These calculated values have been blurred a little, so none is exact.

With exchange and correlation described by approximate r²SCAN, the energy relative to the main interface site (in place of As, in the seventh atomic layer of GaAs) for Sb in place of As at the interface of Al0.5Ga0.5As on GaAs(001) (1.56×10¹⁴ per cm²) is about 0.0 eV.
[approximate r²SCAN with HSE06 band edges] The electron barrier for ZrRu on Si(111) (remark: this method failed its lab check) is 0.05 eV.
The binding energy (positive if they attract) (between neutral defects) that approximate HSE assigns to Zr substituting for Ga adjacent to Cl substituting for O in monoclinic gallium(III) oxide is -0.3 eV.
Evaluating the conduction offset (film less substrate) for a cubic ZnGa2O4(100)/tetragonal PbTiO3(210) junction with approximate r²SCAN+rVV10 with HSE06 band edges gives 0.2 eV.
The approximate r²SCAN transition level above valence band (-1/-3) for W substituting for Hf in HfZrO4 (HZO) (#7, chemically ordered alloy) (remark: some electrons of W_Hf(-3) may be the host's own) is about 3.69 eV.
Approximate r²SCAN (Ansatz, unrelaxed, spin orbit: False) | In for Si in plane 3 (site 1, with 4 Si as neighbours) at a contact of amorphous Ti0.50Si0.50 on Si, sample 11 | shift of the electron barrier | about 0.29 eV
For a system consisting of Ga on Hf's site next to a vacancy of O in HfZrO4 (Pc, an ordered alloy), the approximate HSE binding energy (positive if they attract) (between neutral defects) is about 3.72 eV.
For Si in place of Al, Ga or In at the interface of In0.5Al0.5P on In0.5Ga0.5P(001) (1.55×10¹⁴ per cm²), the energy relative to the main interface site (in place of In, in the fourth atomic layer of In0.5Ga0.5P) at the approximate HSE level of theory is about 0.00 eV.
The approximate r²SCAN with hybrid band edges functional places the electron barrier for GaN covered by a-Al0.6Zr0.4O1.03N0.44 (remark: a learned potential made the glass; this method failed a lab check: barrier for electrons) at about 1.11 eV.
Here the activation energy of diffusion for diffusion of Ti-site Ru via Ti vacancies in hcp titanium is given by approximate r²SCAN as about 2.93 eV.
Here the binding energy (positive if they attract) (Sr_Zr(0) + Ti_Zr(0) → Sr_Zr–Ti_Zr(0)) for Ti substituting for Zr adjacent to Sr substituting for Zr in monoclinic zirconium dioxide (remark: the host may rearrange around Sr_Zr–Ti_Zr(0); the host may rearrange around Sr_Zr(0)) is given by approximate PBE0 as 0.9 eV.
Using approximate HSE, we find that the migration barrier (within the (0 0 1) plane) for interstitial As (As_{i}) diffusion in wurtzite zinc(II) oxide (+3 charge state) (remark: In r2SCAN a form with the displaced host atom further from the guest, or the host further rearranged, lies up to 0.4 eV below the lowest compact form) is about 1.01 eV.
If you need the activation energy of diffusion for diffusion of Ta-site Pd via Ta vacancies in bcc tantalum metal, approximate r²SCAN gives 4.09 eV.
For Ga on the As site adjacent to B substituting for Ga in ZB gallium(III) arsenide (remark: B_Ga–Ga_As(-2) can rearrange into a lower defect; B_Ga–Ga_As can rearrange into a lower defect), the lowest energy found relative to the nearest pair (charge -2, 4.7 Å apart) at the approximate r²SCAN level of theory is 0.6 eV.
Within the approximate r²SCAN approximation, the migration barrier (in all three dimensions) for Zn migration by the vacancy mechanism in Mo (Im-3m, bcc, on Mo's site, paired with a vacancy of Mo) takes the value 2.02 eV.
For Ti substituting for Hf in HfZrO4 (HZO) (#7, chemically ordered alloy), approximate HSE gives the transition level above valence band (-1/-2) as about 5.5 eV.
For Fm-3m Xe(100) on Pnma Sb2Se3(100), approximate r²SCAN+rVV10 with HSE06 band edges gives the valence offset (film less substrate) as -2.6 eV.
Within the approximate HSE approximation, the metastable transition level below conduction band (-1/-2) for Sn on Ga's site next to a vacancy of Ga in InGaZnO4 (P2/m, an ordered alloy) takes the value about 1.77 eV.
